{"compound": "trigonal indium rhodium telluride InRh₂Te₃", "space_group": "#164", "method": "ML-r2SCAN", "product of electrical resistivity ρ and carrier mean free path λ [×10⁻¹⁶ Ω m²]": 25.4}
{"compound": "hexagonal ZrPaCS", "space_group": "#186", "method": "ML-r2SCAN", "product of electrical resistivity ρ and carrier mean free path λ [×10⁻¹⁶ Ω m²]": 17.6}
{"compound": "triclinic Zr-Ru compound Zr₁₃Ru₂", "space_group": "#2", "method": "ML-r2SCAN", "product of electrical resistivity ρ and carrier mean free path λ [×10⁻¹⁶ Ω m²]": 22.9}
{"compound": "rhombohedral Ti-Ir-Zn compound Ti₂Ir₃Zn₂", "space_group": "#166", "method": "ML-r2SCAN", "product of electrical resistivity ρ and carrier mean free path λ [×10⁻¹⁶ Ω m²]": 15.5}
{"compound": "tetragonal Ti-Ir-In compound Ti₁₂IrIn₃", "space_group": "#123", "method": "ML-r2SCAN", "product of electrical resistivity ρ and carrier mean free path λ [×10⁻¹⁶ Ω m²]": 29.2}
{"compound": "monoclinic strontium gallium carbide SrGaC", "space_group": "#12", "method": "ML-r2SCAN", "product of electrical resistivity ρ and carrier mean free path λ [×10⁻¹⁶ Ω m²]": 24.0}
{"compound": "tetragonal Zr-Au-Al compound Zr₃AuAl₂", "space_group": "#123", "method": "ML-r2SCAN", "product of electrical resistivity ρ and carrier mean free path λ [×10⁻¹⁶ Ω m²]": 12.5}
{"compound": "Yb3SbAs2", "space_group": "Immm", "method": "ML-r2SCAN+rVV10", "product of electrical resistivity ρ and carrier mean free path λ [×10⁻¹⁶ Ω m²]": 22.6}
{"compound": "cubic Sc-Pd-Cu-Y compound ScPdCuY", "space_group": "#216", "method": "ML-r2SCAN", "product of electrical resistivity ρ and carrier mean free path λ [×10⁻¹⁶ Ω m²]": 9.5}
{"compound": "orthorhombic Mg-V-Ir-Pt compound Mg₂V₂Ir₉Pt₃", "space_group": "#34", "method": "ML-r2SCAN", "product of electrical resistivity ρ and carrier mean free path λ [×10⁻¹⁶ Ω m²]": 14.8}
{"compound": "rhombohedral Cs₂Sc₈Sb₃Te₁₀AsS₃", "space_group": "#166", "method": "ML-r2SCAN+rVV10", "product of electrical resistivity ρ and carrier mean free path λ [×10⁻¹⁶ Ω m²]": 97}
{"compound": "orthorhombic Ag-Au-Ga compound AgAu₂Ga₃", "space_group": "#26", "method": "ML-r2SCAN", "product of electrical resistivity ρ and carrier mean free path λ [×10⁻¹⁶ Ω m²]": 15.0}
{"compound": "orthorhombic La-Ag-In compound La₃AgIn₂", "space_group": "#65", "method": "ML-r2SCAN", "product of electrical resistivity ρ and carrier mean free path λ [×10⁻¹⁶ Ω m²]": 23.1}
{"compound": "rhombohedral Sc-Rh-In compound Sc₂Rh₃In₂", "space_group": "#166", "method": "ML-r2SCAN", "product of electrical resistivity ρ and carrier mean free path λ [×10⁻¹⁶ Ω m²]": 16.1}
{"compound": "NbMnTeSe", "space_group": "Pmna", "method": "ML-r2SCAN+rVV10", "product of electrical resistivity ρ and carrier mean free path λ [×10⁻¹⁶ Ω m²]": 58.6}
{"compound": "Ir5Ga", "space_group": "Cmmm", "method": "ML-r2SCAN", "product of electrical resistivity ρ and carrier mean free path λ [×10⁻¹⁶ Ω m²]": 10.4}
{"compound": "cubic indium tantalum nitride InTa₃N₄", "space_group": "#221", "method": "ML-r2SCAN", "product of electrical resistivity ρ and carrier mean free path λ [×10⁻¹⁶ Ω m²]": 6.9}
{"compound": "orthorhombic Ge₂BiGa₃", "space_group": "#25", "method": "ML-r2SCAN", "product of electrical resistivity ρ and carrier mean free path λ [×10⁻¹⁶ Ω m²]": 38.1}
{"compound": "monoclinic Ir-Al compound Ir₂Al₉", "space_group": "#7", "method": "ML-r2SCAN", "product of electrical resistivity ρ and carrier mean free path λ [×10⁻¹⁶ Ω m²]": 32.6}
{"compound": "trigonal Ca-Rh-Au compound Ca₆Rh₂Au", "space_group": "#162", "method": "ML-r2SCAN", "product of electrical resistivity ρ and carrier mean free path λ [×10⁻¹⁶ Ω m²]": 28.4}
{"compound": "Zn4Ag9P12Ru8", "space_group": "C2/m", "method": "ML-r2SCAN", "product of electrical resistivity ρ and carrier mean free path λ [×10⁻¹⁶ Ω m²]": 40.1}
{"compound": "tetragonal titanium vanadium cobalt nitride Ti₂VCoN", "space_group": "#123", "method": "ML-r2SCAN", "product of electrical resistivity ρ and carrier mean free path λ [×10⁻¹⁶ Ω m²]": 15.9}
{"compound": "rhombohedral Fe-Co-Ga compound Fe₄Co₃Ga", "space_group": "#166", "method": "ML-r2SCAN", "product of electrical resistivity ρ and carrier mean free path λ [×10⁻¹⁶ Ω m²]": 11.5}
{"compound": "NdNiIn", "space_group": "P-62m", "method": "ML-r2SCAN", "product of electrical resistivity ρ and carrier mean free path λ [×10⁻¹⁶ Ω m²]": 15.1}